Rough figures, taken from calculations and perturbed at random

According to approximate hybrid DFT (HSE06), a nearest-neighbor C_O–Sr_Hf pair in o-hafnium dioxide (Pca21, no. 29) (remark: C_O–Sr_Hf(+5) has rearranged away from the named sites; C_O–Sr_Hf(+5) may not be converged; C_O–Sr_Hf(+4) has rearranged away from the named sites; C_O–Sr_Hf(+4) may not be converged) has a transition level (5+/4+) above Ev of 0.16 eV.

At the approximate hybrid DFT (HSE06) level, a nearest-neighbor C_Al–La_Al pair in α-aluminium oxide shows a double acceptor level (-/2-) above Ev of 5.56 eV.